Within ML-HSE06+SOC, the In0.6875Ga0.3125As/Zn0.8125Cd0.1875S0.3125Se0.6875 heterojunction, coherently strained to (001)-oriented GaAs is found to have an estimated second layer's gap of 2.28 eV.